Surrogate-model predictions

ML-predicted r2SCAN+rVV10 predicts that a W5Si3 (101) (I4/mcm)/Mo5Ge3 (101) (I4/mcm) junction has a work of interfacial separation of 5.23 J/m^2. ML-predicted r2SCAN+rVV10 gives Fm-3m PrH2(110) on P63mc PbI2(0001) (remark: this method failed a lab check: work of separation) a work of interfacial separation of 0.49 J/m^2. ML-predicted r2SCAN+rVV10 predicts that a TaB2 (10-12) (P6/mmm)/Yb (111) (Fm-3m) junction has a work of interfacial separation of 3.01 J/m^2. ML-predicted r2SCAN+rVV10 predicts that P63/mmc LiO(10-12) on Fm-3m SrS(100) has a work of interfacial separation of 0.98 J/m^2. ML-predicted r2SCAN+rVV10 predicts that a HfO2 (100) (Pca21)/TaON (100) (P21/c) junction has a work of interfacial separation of 3.2 J/m^2. ML-predicted r2SCAN+rVV10 predicts that an InGaO3 (11-20) (P63/mmc)/BeTe (110) (F-43m) junction has a work of interfacial separation of 0.98 J/m^2. ML-predicted r2SCAN+rVV10 gives an YB12 (111) (Fm-3m)/YH2 (110) (Fm-3m) junction a work of interfacial separation of 2.65 J/m^2. ML-predicted r2SCAN+rVV10 predicts that P-3m1 Ho2O2Se(0001) on P63/mmc BN(0001) has a work of interfacial separation of 0.26 J/m^2. ML-predicted r2SCAN+rVV10 predicts that a CoGa (111) (Pm-3m)/MnIr (112) (P4/mmm) junction has a work of interfacial separation of 4.37 J/m^2. ML-predicted r2SCAN+rVV10 gives the interface between Ag (111) and Sc-terminated ScB2 (11−21) (remark: this method has passed no lab check, and failed one on pairs that react) a work of separation (WoS) of 1.75 J/m^2. ML-predicted r2SCAN+rVV10 predicts that Pm-3m ZrIr3(110) on Pm-3m BaSnO3(100) (remark: this method failed a lab check: work of separation) has a work of interfacial separation of 2.61 J/m^2. ML-predicted r2SCAN+rVV10 predicts that a K2O (110) (Fm-3m)/SiC (100) (F-43m) junction has a work of interfacial separation of 2.82 J/m^2. ML-predicted r2SCAN+rVV10 gives P-3m1 TiSe2(0001) on P3121 GaPO4(0001) (remark: this method failed a lab check: work of separation) a work of interfacial separation of 0.23 J/m^2. ML-predicted r2SCAN+rVV10 predicts that F-43m AlAs(111)A on P63/m PrBr3(10-10) has a work of interfacial separation of 0.34 J/m^2. ML-predicted r2SCAN+rVV10 predicts that W(110) on Ni2B(112) (CuAl2 structure) (remark: this method has passed no lab check, and failed one on pairs that react) has a work of separation (WoS) of 5.1 J/m^2. ML-predicted r2SCAN+rVV10 predicts that an Ag2BaSnSe4 (010) (I222)/GaAs (111)B (F-43m) junction has a work of interfacial separation of 0.63 J/m^2. ML-predicted r2SCAN+rVV10 gives Fd-3m ZrW2(111) on R-3m Tl2O(0001) (remark: this method failed a lab check: work of separation) a work of interfacial separation of 1.64 J/m^2. ML-predicted r2SCAN+rVV10 predicts that a FePt (100) (P4/mmm)/ZrB12 (110) (Fm-3m) junction has a work of interfacial separation of 4.48 J/m^2. ML-predicted r2SCAN+rVV10 gives a RbCl (100) (Fm-3m)/LaBr3 (11-20) (P63/m) junction a work of interfacial separation of 0.2 J/m^2. ML-predicted r2SCAN+rVV10 predicts that P-3m1 Sb2Te(0001) on P6/mmm NbB2(10-11) has a work of interfacial separation of 0.89 J/m^2. ML-predicted r2SCAN+rVV10 gives P4/mmm MnIr(110) on C2/m NbTe2(10-1) a work of interfacial separation of 1.85 J/m^2. ML-predicted r2SCAN+rVV10 predicts that Fm-3m Li2O(111) on Fdd2 PdF4(110) has a work of interfacial separation of 1.42 J/m^2. ML-predicted r2SCAN+rVV10 gives a PtSn2 (111) (Fm-3m)/SrMoO4 (001) (I41/a) junction (remark: this method failed a lab check: work of separation) a work of interfacial separation of 0.4 J/m^2. ML-predicted r2SCAN+rVV10 predicts that a Ba2ZnN2 (101) (I4/mmm)/CaGa2As2 (11-20) (R-3m) junction has a work of interfacial separation of 0.94 J/m^2.